Estimates, from a fitted model

Rb2ReBr6's ML-estimated enthalpy of formation from the elements is -1.2 eV atom⁻¹. VCuCsO4's ML-estimated enthalpy of formation from the elements is -2.1 eV atom⁻¹.